Predictions of a model fitted to DFT for possibly hypothetical materials (not first-principles results)

With ML-r2SCAN, quasi-harmonic to first order, we obtain for the zirconium titanium nitride ZrTiN [I4<sub>1</sub>md] an average linear CTE at 300 K (r2SCAN) of 5.2 10⁻⁶/K.
Calculations on C15H12N4O2 [P-1] with ML-r2SCAN and r2SCAN+rVV10 yield an optical dielectric constant of 3.23.